About these data: all values are estimated by a machine-learned model of the named method and are neither calculated nor measured. Some random noise has been added.

The ML-predicted HSE prediction for the binding energy for neutral pair from neutral constituents (> 0 is attractive) of S on the Sb site neighboring Re on the Ga site in zinc-blende GaSb (F-43m, no. 216) is about 0.85 eV.
The entry for the vacancy–sulfur complex (VY–SO) in cubic Y2O3 records the ML-predicted HSE E_bind (positive if bound) for neutral pair from neutral constituents as 2.1 eV.
The binding energy of the complex (positive if bound) for neutral pair from neutral constituents obtained with ML-predicted HSE for a vacancy of B next to Li on B's site in BN (F-43m) is 0.9 eV.
For the E_b for neutral pair from neutral constituents (positive = bound) of interstitial Cu next to interstitial Nb in alpha-SnO (P4/nmm), ML-predicted HSE yields 0.17 eV.
In ML-predicted HSE, the complex binding energy (neutral defects, energy cost of separating the pair) associated with a pair made of a Zr interstitial defect and a Cu interstitial defect in 3C-SiC (F-43m) is about 1.20 eV.
Result for Ga on Si's site next to Zn on Si's site in Si2N2O (Cmc21), ML-predicted HSE level, binding energy (positive if they attract) (between neutral defects): 0.5 eV.
Using ML-predicted HSE, we find that the binding energy (energy released when two neutral defects form a neutral pair) for a single O adatom and a single Cl adatom in adjacent positions in the single-layer WS2 lattice is 1.1 eV.
Note on Bi replacing O complexed with Zn in an interstitial position in magnesium oxide (MgO): E_bind (energy cost of separating the pair) for neutral pair from neutral constituents with ML-predicted HSE is 6.00 eV.
ML-predicted HSE puts the binding energy (positive if they attract) (between neutral defects) for Pt(Ti)–Moᵢ in tetragonal strontium titanate at 5.3 eV.
The ML-predicted HSE functional places the Eb (energy cost of separating the pair) for neutral defects for the Alᵢ–Ru_Zn complex in cubic zinc telluride at about 1.89 eV.
If you need the binding energy Eb for neutral defects (positive means attraction) for Fe_{Ge}–Ni_{Ge} in quartz-type germanium dioxide, ML-predicted HSE gives about 1.89 eV.
The short answer is that the ML-predicted HSE defect-pair binding energy (all species neutral, positive for attraction) for single-layer MoSe2 containing the Cu_Mo substitutional defect and one Mn atom in place of a host Mo atom as nearest neighbours is 1.3 eV.
The ML-predicted HSE prediction for the binding energy (positive if they attract) (between neutral defects) of interstitial Ag next to interstitial C in CaF2 (Fm-3m) is 5.08 eV.
Method: ML-predicted HSE; property: neutral complex binding energy; structure: Ag occupying one Mo site adjacent to a single Ag atom replacing Mo in single-layer MoSe2; value: about 1.0 eV.
Within the ML-predicted HSE approximation, the binding energy of the complex (neutral defects, positive = bound) for the W_Sn-C_Sn associate in α-stannous oxide takes the value 0.8 eV.
Turning to Moᵢ–Cr_Ga in beta-gallium oxide (C2/m), the ML-predicted HSE Eb (neutral defects, positive if bound) amounts to 1.99 eV.
